Estimates for ideal, clean interfaces

{"formula": "Pm-3m ThRh3(100)/Pm-3m ZrRh3(110) stack", "xc": "ML-r2SCAN+rVV10", "separation work [J/m2]": 4.8}
{"formula": "Pm-3m VTc(111)/Fm-3m Pt(111) stack", "xc": "ML-r2SCAN+rVV10", "separation work [J/m2]": 5.2}
{"formula": "P4/nmm LaCuOSe(100)/Fm-3m ThO2(110) stack", "xc": "ML-r2SCAN+rVV10", "separation work [J/m2]": 1.2}
{"formula": "P63mc CdS(10-10) on P4/nmm PrOCl(001)", "xc": "ML-r2SCAN+rVV10", "separation work [J/m2]": 0.4}
{"formula": "CuPd(110) in contact with wolframite-structured InTaO4(010)", "xc": "ML-r2SCAN+rVV10", "remark": "this method failed a lab check: a work of adhesion's change between two substrates", "ideal work of separation (W_sep) [J/m2]": 1.5}
{"formula": "C2/m NbAs2(20-1)/P-3m1 PtTe2(0001) stack", "xc": "ML-r2SCAN+rVV10", "separation work [J/m2]": 0.7}
{"formula": "Zr(0001) in contact with rhenium diboride-structured ReB2(11−20)", "xc": "ML-r2SCAN+rVV10", "remark": "this method has passed no lab check, and failed one on pairs that react", "ideal work of separation (W_sep) [J/m2]": 5.3}
{"formula": "Pm-3m PdCu3(111)/P6/mmm YCu5(0001) stack", "xc": "ML-r2SCAN+rVV10", "separation work [J/m2]": 3.6}
{"formula": "P-3m1 TiSe2(0001)/Pm-3m NdCd(111) stack", "xc": "ML-r2SCAN+rVV10", "separation work [J/m2]": 1.9}
{"formula": "P63/mmc Re(0001) on Pm-3m PaIr3(100)", "xc": "ML-r2SCAN+rVV10", "separation work [J/m2]": 5}
{"formula": "Pnma PtGe(001)/Cmcm ZrGe2(021) stack", "xc": "ML-r2SCAN+rVV10", "separation work [J/m2]": 2.1}
{"formula": "Pm-3m FeCo(110)/P63/mmc Os(10-11) stack", "xc": "ML-r2SCAN+rVV10", "separation work [J/m2]": 5.4}
{"formula": "C2/c Ta6S(100)/P63/mmc Tm(10-10) stack", "xc": "ML-r2SCAN+rVV10", "separation work [J/m2]": 3}
{"formula": "P63mc CdBr2(0001) on I41/amd Mg2NF(100)", "xc": "ML-r2SCAN+rVV10", "separation work [J/m2]": 0.4}
{"formula": "F-43m CuI(110)/Pa-3 PtAs2(110) stack", "xc": "ML-r2SCAN+rVV10", "separation work [J/m2]": 1.1}
{"formula": "I4/m Ti4O5(100) on P63/mmc InGaO3(10-10)", "xc": "ML-r2SCAN+rVV10", "remark": "this method failed a lab check: work of separation", "separation work [J/m2]": 2.3}
{"formula": "Be(0001) in contact with Mo-terminated A15-structured Mo3Si(001)", "xc": "ML-r2SCAN+rVV10", "remark": "this method has passed no lab check, and failed one on pairs that react", "ideal work of separation (W_sep) [J/m2]": 3.3}
{"formula": "I41/amd Sn(100) on I-43d Y2C3(110)", "xc": "ML-r2SCAN+rVV10", "separation work [J/m2]": 1.8}
{"formula": "Pnma BaCl2(100) on Fm-3m Tl2PtCl6(110)", "xc": "ML-r2SCAN+rVV10", "separation work [J/m2]": 0.3}
{"formula": "Fd-3m HfMo2(110) on C2/c Pd5B2(100)", "xc": "ML-r2SCAN+rVV10", "separation work [J/m2]": 4.2}
{"formula": "Pm-3m CoAl(100) on Pm-3m FeCo(110)", "xc": "ML-r2SCAN+rVV10", "separation work [J/m2]": 4.6}
{"formula": "P4/mmm MnIr(112)/I4/mcm W2B(001) stack", "xc": "ML-r2SCAN+rVV10", "separation work [J/m2]": 5.1}
{"formula": "Pm-3m ErMg(111)/Fm-3m Cu(100) stack", "xc": "ML-r2SCAN+rVV10", "separation work [J/m2]": 2.8}
{"formula": "P63mc MoN(11-20) on P63/mmc K3As(0001)", "xc": "ML-r2SCAN+rVV10", "remark": "this method failed a lab check: work of separation", "separation work [J/m2]": 1.5}